# Machine-learning estimates for known or invented materials (not simulated directly)

When Ca$_2$AlO$_3$F (P4/nmm) is calculated with ML-r²SCAN, the average electron effective mass is 0.6 m_e. When the (210) sodium tetrabromoaluminate surface (Pnma) (from the bulk band edges) is calculated with ML-HSE, the valence band maximum below the vacuum level is 8.1 eV. We ran ML-r²SCAN+rVV10 on Cs$_2$Gd$_2$SeTe$_3$ (P3m1) and found that its effective mass (holes) is 0.7 m_e. When the (101) LiAg$_7$Cr$_8$Hf$_8$S$_{32}$ surface (Fmm2) is calculated with ML-r²SCAN, the surface formation energy is 0.7 J/m2. We ran ML-HSE06 + SOC on Al0.8125Ga0.1875P/Al0.9375Ga0.0625As0.0625P0.9375 on GaAs(001) (remark: this method failed a lab check) and found that its barrier height for electrons going from Al$_{0.8125}$Ga$_{0.1875}$P to Al$_{0.9375}$Ga$_{0.0625}$As$_{0.0625}$P$_{0.9375}$ is 0.0 eV. We ran an ML model of a dielectric-dependent hybrid + SOC on Ca0.5Pb0.5Zr0.25Hf0.75O3/KTa0.75Nb0.25O3 on SrTiO3(001) (remark: this method failed a lab check) and found that its barrier height for electrons going from Ca$_{0.5}$Pb$_{0.5}$Zr$_{0.25}$Hf$_{0.75}$O$_3$ to KTa$_{0.75}$Nb$_{0.25}$O$_3$ is -2.1 eV. When the LaAl$_{0.5}$Lu$_{0.5}$O$_3$/KNbO$_3$ heterojunction, strained to LaGaO$_3$ (001) is calculated with an ML model of a dielectric-dependent hybrid + SOC (remark: this method failed a lab check), the barrier height for electrons going from LaAl$_{0.5}$Lu$_{0.5}$O$_3$ to KNbO$_3$ is -3.9 eV. We ran ML-r²SCAN+rVV10 on Hf$_6$Pt$_5$ (C2/m) and found that its ΔH$_f$ is -1.1 eV atom⁻¹. We ran ML-r²SCAN+rVV10 with HSE06 band edges on the trigonal MgI$_2$(0001)/cubic TlBr(110) heterojunction and found that its barrier height for holes going from MgI$_2$ to TlBr is -1.0 eV. We ran ML-r²SCAN on YPaO$_4$ (R$\bar{3}$m) and found that its ε$_{inf}$ is 4.9. When an orthorhombic ZrSi(001) contact on SiO$_2$(101) (P4$_1$2$_1$2) is calculated with ML-r²SCAN+rVV10 with HSE06 band edges (remark: this method failed a lab check), the Schottky barrier height for electrons is 2.7 eV. When Mn$_3$Ge (P6$_3$/mmc) is calculated with ML-GGA-PBEsol, the resistivity ρ at 300 K is 69 uOhm cm. When Os2Al2Si (P4/mmm) is calculated with ML-r²SCAN, the plasma energy is 5.1 eV. When La8Sn5P (I-4) is calculated with ML-r²SCAN (remark: without LO-TO splitting), the highest Γ-point phonon frequency is 182 cm-1. When amorphous Al$_{0.45}$Si$_{0.27}$La$_{0.24}$Ge$_{0.04}$O$_{1.655}$ is calculated with ML-r²SCAN+rVV10 (remark: a learned potential made the glass), the density is 3.9 g/cm³. When PtSn$_7$O$_{16}$ (Immm) is calculated with ML-HSE, the static relative permittivity is 11. When POI$_2$Br (C2/m) is calculated with ML-HSE, the predicted band gap is 2.5 eV. We ran ML-r²SCAN+rVV10 with HSE06 band edges on Fm-3m SrSe(100) on P21/c TaON(11-1) and found that its barrier height for holes going from SrSe to TaON is 1.6 eV. We ran ML-r²SCANh on HfSi$_{15}$C$_{16}$ (P3m1) and found that its ΔH$_f$ is -0.3 eV atom⁻¹. When amorphous As$_7$Ge$_{43}$Se$_{28}$Te$_{22}$ is calculated with ML-r²SCAN with HSE06's shift (remark: a learned potential made the glass; this method failed a lab check), the predicted Tauc gap is 0.6 eV. We ran an ML model of a dielectric-dependent hybrid + SOC on the KSbO$_3$/Ba$_{0.5}$Ca$_{0.5}$Sn$_{0.75}$Ti$_{0.25}$O$_3$ heterojunction, strained to SrTiO$_3$ (001) (remark: this method failed a lab check) and found that its barrier height for electrons going from KSbO$_3$ to Ba$_{0.5}$Ca$_{0.5}$Sn$_{0.75}$Ti$_{0.25}$O$_3$ is 3.8 eV. We ran ML-r²SCAN+U and HSE06 on CrO(PO$_4$) (P4$_2$/mbc) and found that its static relative permittivity is 7. When a film of InPt on amorphous Al$_2$O$_3$, with 4.5 interfacial O atoms per nm² is calculated with ML-r²SCAN (remark: a learned potential made the glass), the work of adhesion W$_{ad}$ for rigid separation is 2.5 J/m2. We ran ML-r²SCAN on SiRuB$_4$ (Cmmm) and found that its plasma energy is 3.8 eV. We ran ML-r²SCAN+rVV10 with HSE06 band edges on the HfGeO$_4$(001) (scheelite structure)/Rh(001) interface and found that its Schottky barrier height for electrons is 2.4 eV. When Hf$_2$ZnGa$_2$Au$_3$ (Pmma) is calculated with ML-r²SCAN, the bulk elastic modulus is 137 GPa. When Sr$_7$ZnPt$_2$O$_{12}$ (R32) is calculated with ML-r²SCAN (remark: without LO-TO splitting), the highest Γ-point phonon frequency is 613 cm-1. When NaCsRuBr$_6$ (P312) is calculated with ML-r²SCAN+rVV10, the effective mass (holes) is 10 m_e. We ran ML-r²SCAN on a neutral Cu vacancy in CuInTiS$_3$ (Pm$\bar{3}$m) (Cu-rich growth conditions) and found that its formation energy E$_f$ is 0.1 eV. When amorphous Ge48As10Te14Se28 is calculated with ML-r²SCAN+D3 (remark: a learned potential made the glass), the predicted band gap excluding tail states is 1.2 eV. We ran ML-r²SCAN on amorphous Si$_{0.7}$Sr$_{0.3}$O$_{1.7}$ (remark: a learned potential made the glass) and found that its predicted bandgap with tail states is 4.3 eV. When a cubic YNiBi(110)/rhombohedral LaGaO$_3$(10$\bar{1}$4) stack is calculated with ML-r²SCAN+rVV10 (remark: this method failed a lab check), the ideal work of separation is 1.6 J/m2.